ML-RPBE predicts that the (10-10) surface of MgTi3O2 (P63/mmc) has a RPBE ΔE<sub>ads</sub>(*N) of -2.26 eV. ML-r²SCAN predicts that a Bi<sub>2</sub>S<sub>3</sub>(2-1-16) slab (R-3, #148) has a r2SCAN-calculated hydrogen adsorption energy ΔE_H of 0.48 eV. ML-BEEF-vdW, on RPBE's structures predicts that the (001) surface of Nb10VCu4N10 (I4/mmm) has an E<sub>ads</sub> of CO (BEEF-vdW) of -0.92 eV. ML-RPBE gives the (103) surface of Ca6BP2 (I4/mmm) a ΔE<sub>ads</sub>(N<sub>2</sub>) at the RPBE level of -1.57 eV. ML-RPBE predicts that an AgCuBa<sub>3</sub>(20-1) slab (C2/m, #12) has a RPBE ΔE<sub>ads</sub>(*H) of -0.42 eV. ML-r²SCAN gives a Ni<sub>4</sub>YbB(0001) slab (P6/mmm, #191) a r2SCAN-calculated nitrogen adsorption energy ΔE_N of -0.77 eV. ML-r²SCAN predicts that an Al<sub>4</sub>Ta<sub>2</sub>Yb(112) slab (I4/mmm, #139) has a r2SCAN-calculated hydrogen adsorption energy ΔE_H of -0.95 eV. ML-RPBE predicts that the (001) surface of Cr6Pt2B8Br3 (P-1) has a ΔE<sub>ads</sub>(CO) at the RPBE level of -0.40 eV. ML-r²SCAN predicts that an IrNi<sub>2</sub>CuFe<sub>2</sub>(011) slab (Pc, #7) has a r2SCAN-calculated sulfur adsorption energy ΔE_S of -2.36 eV. an ML model of the study of adsorption in HSE06+D4 (starting from r2SCAN's structures) gives a GaLaCaO<sub>4</sub>(010) slab (Cmmm, #65) an adsorption energy E<sub>ads</sub> of OH calculated using HSE06 with the D4 dispersion correction of 1.49 eV. ML-RPBE predicts that a Cu<sub>2</sub>Hf<sub>3</sub>Ge<sub>3</sub>(130) slab (Cmcm, #63) has a RPBE ΔE<sub>ads</sub>(*H) of -0.83 eV. ML-RPBE gives the (10-14) surface of CoAlO3 (R-3c) a ΔE<sub>ads</sub>(CH<sub>3</sub>) at the RPBE level of -0.06 eV. ML-RPBE gives a Sn<sub>7</sub>Ag<sub>42</sub>CoAl<sub>7</sub>Mn<sub>5</sub>(101) slab (P1, #1) a RPBE ΔE<sub>ads</sub>(*C) of 3.36 eV. an ML model of the study of adsorption in HSE06 (starting from r2SCAN's structures) gives a Ba<sub>2</sub>Ge(012) slab (Pnma, #62) a hybrid-DFT (HSE06) adsorption energy for *H of -0.28 eV. an ML model of the study of adsorption in HSE06+D4 (starting from r2SCAN's structures) predicts that the (112) surface of Fe3Hf4 (I4/mmm) has a ΔE<sub>ads</sub> of H (HSE06-D4) of -1.23 eV. an ML model of the study of adsorption in HSE06+D4 (starting from r2SCAN's structures) predicts that a Hf<sub>7</sub>Si(001) slab (C2/m, #12) has an adsorption energy E<sub>ads</sub> of CO calculated using HSE06 with the D4 dispersion correction of -3.84 eV. an ML model of the study of adsorption in HSE06 (starting from r2SCAN's structures) predicts that a Zn<sub>2</sub>Bi<sub>6</sub>Te<sub>4</sub>Se<sub>2</sub>S<sub>5</sub>(10-12) slab (P-3m1, #164) has a hybrid-DFT (HSE06) adsorption energy for *H of 0.29 eV. ML-r²SCAN gives a Ru<sub>2</sub>Pd<sub>13</sub>Cr<sub>3</sub>(10-10) slab (P6/mmm, #191) a r2SCAN-calculated fluorine adsorption energy ΔE_F of -0.73 eV. ML-RPBE gives an AlH<sub>18</sub>C<sub>18</sub>N<sub>7</sub>O<sub>13</sub>(100) slab (C2/c, #15) a RPBE ΔE<sub>ads</sub>(*H) of 0.28 eV. an ML model of the study of adsorption in HSE06+D4 (starting from r2SCAN's structures) gives a Ga<sub>3</sub>In<sub>3</sub>Al<sub>3</sub>Sc<sub>2</sub>(114) slab (Imm2, #44) a ΔE<sub>ads</sub> of S (HSE06-D4) of -2.06 eV. ML-RPBE gives an AlGaNiLi(110) slab (F-43m, #216) a RPBE ΔE<sub>ads</sub>(*S) of -1.75 eV. ML-RPBE predicts that a Ga<sub>2</sub>CoNi<sub>2</sub>(201) slab (P4/mbm, #127) has a RPBE ΔE<sub>ads</sub>(*S) of -1.42 eV. ML-RPBE predicts that an In<sub>5</sub>Ti(131) slab (Cmmm, #65) has a RPBE ΔE<sub>ads</sub>(*O) of -1.17 eV. an ML model of the study of adsorption in HSE06+D4 (starting from r2SCAN's structures) gives a Ba<sub>2</sub>Si<sub>3</sub>O<sub>8</sub>(20-1) slab (P2<sub>1</sub>, #4) a ΔE<sub>ads</sub> of F (HSE06-D4) of 0.88 eV.